Values estimated by a neural network for real and hypothetical materials:

[ML-r²SCAN shifted to the HSE06 gap] Fr2 Nb2 O7 Sr1 (I4/mmm, no. 139): estimated E_onset − Eg = 1.019 eV
[ML-r²SCAN with HSE06 band edges] Cd1 Hg2 Mg1 S4 (I-42m, no. 121), vacant Mg site (Va(Mg)), in the growth environment that most promotes this defect (remark: further charges may be stable): formation energy (charge +2, Fermi level at VBM) = 0.15 eV
[ML-r²SCAN+rVV10 with HSE06 band edges] CuInSe₂(110)/Ta₂O₅(100) heterostructure: conduction band offset ΔEc (positive if lower in Ta₂O₅) = -0.53 eV
[ML-r²SCAN] Al4 Ba3 In1 Mg1 Na3 S13 (P2₁, no. 4): estimated derivative of the smallest direct gap with respect to ln V = -2.00 eV
[ML-r²SCAN] Bi1 S6 Te2 (C2/m, no. 12): electronic density of states at the Fermi level N(EF) = 0.248 per eV per atom
[ML-r²SCAN+U] Y2SnF8 (Cmc21): universal anisotropy index A^U = 1.06
[ML-r²SCAN+U] Al4 Co1 O15 Sc5 (P1, no. 1): elastic stiffness C13 = 130 GPa
[ML-r²SCAN] Sc4MgCo12 (F-43m): daylight transmittance of a 10 nm film = 22.6 %